YBeSiN3 in Cc, Zr_{Y} center / ML-HSE06 (remark: further charges may be stable) / (1+/0) donor level above the valence band: 3.29 eV
Pt3Sn(111) on MgF2(100) (rutile structure) / ML-r2SCAN+rVV10 with HSE06 band edges / electron barrier height: 3.07 eV
Sr2YGaAl2O7 in Ima2 / ML-r2SCAN+U / hole effective mass m_h*: 1.29 m_e
β-Ca, dilute Sn impurity / ML-r2SCAN / ΔH_sol (elemental solute reference): -1.38 eV
Sb in C2/m, dilute Cu impurity / ML-r2SCAN+rVV10 / ΔH_sol (elemental solute reference): 0.83 eV
C6H16Cl4N2Pb in P21/c / ML-r2SCAN+rVV10 / hole effective mass m_h*: 0.61 m_e
Sr3Mn3SiC12 in P4/nmm, pair of Sr_Mn and Mn_Sr antisite defects, charge: 0 / ML-r2SCAN / close anti-site pair energy: 4.38 eV
FrTl2F7 in Cmmm / ML-r2SCAN / shear modulus: 21.7 GPa